Estimates for ideal, clean interfaces

{"formula": "Pmn21 Te2SO7(110) on R-3m KDyS2(10-14)", "xc": "ML-predicted r2SCAN+rVV10", "work of separation [J m⁻²]": 0.72}
{"formula": "Fd-3m LaRu2(100) on Pmmn Cu3Ge(001)", "xc": "ML-predicted r2SCAN+rVV10", "work of separation [J m⁻²]": 2.81}
{"formula": "Zr(0001) on Al-ended Ti3AlC2(0001) (312 MAX structure)", "xc": "ML-predicted r2SCAN+rVV10", "remark": "this method has passed no lab check, and failed one on pairs that react", "work of separation [J m⁻²]": 3.48}
{"formula": "AlAs (111)A grown on PrBr₃ (10-10)", "xc": "ML-predicted r2SCAN+rVV10", "work of separation [J m⁻²]": 0.34}
{"formula": "Na (110) grown on NdSb (100)", "xc": "ML-predicted r2SCAN+rVV10", "work of separation [J m⁻²]": 0.58}
{"formula": "LaNi₂ (111) grown on CuTe (001)", "xc": "ML-predicted r2SCAN+rVV10", "work of separation [J m⁻²]": 1.54}
{"formula": "Pm-3m BaZrO3(110) on F-43m AlSb(110)", "xc": "ML-predicted r2SCAN+rVV10", "work of separation [J m⁻²]": 1.63}
{"formula": "Sc₅Si₃ (10-10) grown on Ba₃V₂O₈ (01-12)", "xc": "ML-predicted r2SCAN+rVV10", "remark": "this method failed a lab check: work of separation", "work of separation [J m⁻²]": 1.44}
{"formula": "Au (001) on top of VSi₂ (11−21)", "xc": "ML-predicted r2SCAN+rVV10", "remark": "this method has passed no lab check, and failed one on pairs that react", "work of separation [J m⁻²]": 2.72}
{"formula": "P6/mmm VB2(10-12) on Fm-3m Ag(111)", "xc": "ML-predicted r2SCAN+rVV10", "work of separation [J m⁻²]": 2.41}
{"formula": "HfN (100) grown on HfRu (110)", "xc": "ML-predicted r2SCAN+rVV10", "work of separation [J m⁻²]": 3.29}
{"formula": "Fm-3m KF(100) on Fm-3m Be2C(111)", "xc": "ML-predicted r2SCAN+rVV10", "work of separation [J m⁻²]": 0.54}
{"formula": "Ni₃C (10-14) grown on K₂PtCl₄ (001)", "xc": "ML-predicted r2SCAN+rVV10", "remark": "this method failed a lab check: work of separation", "work of separation [J m⁻²]": 0.62}
{"formula": "P42/mnm IrO2(100) on R-3m LiRhO2(10-14)", "xc": "ML-predicted r2SCAN+rVV10", "remark": "this method failed a lab check: work of separation", "work of separation [J m⁻²]": 2.41}
{"formula": "Cs (110) grown on NaI (100)", "xc": "ML-predicted r2SCAN+rVV10", "remark": "this method failed a lab check: work of separation", "work of separation [J m⁻²]": 0.25}
{"formula": "Fm-3m AcH2(111) on Im-3m Li(100)", "xc": "ML-predicted r2SCAN+rVV10", "work of separation [J m⁻²]": 0.95}